Properties predicted by machine learning for materials that may not exist.

Q: What does ML-r²SCAN give for Cr2 O9 W2 in C2, No. 5 (remark: without LO-TO splitting)?
A: The highest zone-center phonon frequency is 913 cm⁻¹.

Q: What does ML-r²SCAN give for AgTeSnP3 in Cm (remark: without LO-TO splitting)?
A: The highest zone-center phonon frequency is 402 cm⁻¹.